Surrogate-model predictions for possibly hypothetical materials (not simulated directly).

According to ML-HSE06+SOC, In0.6875Ga0.3125As/In0.75Al0.25As grown on InP(001) (remark: this method failed a lab check) has a hole barrier from the first layer into the second of 0.1 eV.
At the ML-r²SCAN level, Ca2Ir2MgGa3 (space group P-6m2) shows a shear modulus of 28 GPa.
At the ML-r²SCAN level, the TlRh2F2 (0001) surface (space group R-3m) shows a work function of 5.4 eV.
At the ML-r²SCAN level, CaBeS2 (space group I-42d) shows a hole mass of 0.8 m_e.
At the ML-r²SCAN+rVV10 with HSE06 band edges level, Br on the Se site (Br_Se) in InSe (space group P63/mmc) (remark: further charges may be stable) shows a transition level above valence band (+1/0) of 1.2 eV.
According to ML-r²SCAN, the (301) surface of Pd3Sb (space group I4/mmm) has a work function of 4.7 eV.
According to ML-r²SCAN, amorphous Al74Ti18Si8 oxide (remark: a learned potential made the glass) has a static dielectric constant of 10.
At the ML-r²SCAN+rVV10 with HSE06 band edges level, the molybdenum trioxide (100)–thallium(0001) interface shows an electron barrier of 0.4 eV.